According to ML-r2SCAN, Zn21Pt15O14 (Pnnm) has a stiffness matrix element C12 of 133 GPa.
According to ML-r²SCAN+U, BiCoMn2O6 (P-3m1) has a stiffness matrix element C12 of 135 GPa.